ML-r2SCAN+rVV10 gives the (100) surface of In9Ga3Si4Te8 in P-1 an E$_{surf}$ of 0.48 J m-2.
ML-r2SCAN+rVV10 predicts that the (001) surface of RuSi2 in C2/m has an E$_{surf}$ of 2.05 J m-2.
ML-r2SCAN predicts that a (1-10) slab of NbGa$_3$Sn$_4$BRh$_{10}$ in P-1, triclinic has an E$_{surf}$ of 1.49 J m-2.
ML-r2SCAN gives the (110) surface of Ag2TiO3 in C2/m an E$_{surf}$ of 0.65 J m-2.
ML-r2SCAN+rVV10 predicts that a (011) slab of Sc$_4$PB$_5$ in Immm, orthorhombic has an E$_{surf}$ of 2.30 J m-2.
ML-r2SCAN gives a (130) slab of ScSn$_2$ in Cmcm, orthorhombic an E$_{surf}$ of 0.88 J m-2.
ML-r2SCAN gives a (100) slab of ordered SrMg$_{0.25}$Zn$_{0.75}$ in Pmm2, orthorhombic an E$_{surf}$ of 0.53 J m-2.
ML-r2SCAN gives a (10-3) slab of NiIr$_7$Si$_8$ in Pm, monoclinic an E$_{surf}$ of 2.00 J m-2.
ML-r2SCAN gives a (31-2) slab of Rb$_3$Co(CN)$_6$ in P2$_1$/c, monoclinic an E$_{surf}$ of 0.21 J m-2.
ML-r2SCAN gives the (0001) surface of La5Zn2Cu4O16 in P-3m1 an E$_{surf}$ of 1.03 J m-2.
ML-r2SCAN gives a (001) slab of W$_2$ReSi in P4$_2$/mmc, tetragonal an E$_{surf}$ of 2.75 J m-2.
ML-r2SCAN gives a (111) slab of KLiRbInF$_6$ in F-43m, cubic an E$_{surf}$ of 0.44 J m-2.
ML-r2SCAN gives a (001) slab of AlHfC$_2$ in P4/mmm, tetragonal an E$_{surf}$ of 1.34 J m-2.
ML-r2SCAN gives the (0001) surface of V2Zn5CoPdAu6 in R3m an E$_{surf}$ of 0.92 J m-2.
ML-r2SCAN predicts that the (0001) surface of InGaIr3C2O9 in R-3m has an E$_{surf}$ of 0.58 J m-2.
ML-r2SCAN predicts that a (331) slab of MoRe$_2$Si in Fm-3m, cubic has an E$_{surf}$ of 2.59 J m-2.